amorphous Si73Ta21Sc6 oxide by ML-r2SCAN (remark: a learned potential made the glass) => energy of formation -3.0 eV atom⁻¹
SiScOxNy glass (Si:Sc = 66:34, O:N = 74:26) by ML-r2SCAN (remark: a learned potential made the glass) => energy of formation -2.6 eV atom⁻¹
Ga0.12As0.41Sb0.16S0.31 glass by ML-r²SCAN+D3 (remark: a learned potential made the glass) => energy of formation -0.2 eV atom⁻¹
SiLaAlOxNy glass (Si:La:Al = 41:36:23, O:N = 85:15) by ML-r2SCAN (remark: a learned potential made the glass) => energy of formation -3.0 eV atom⁻¹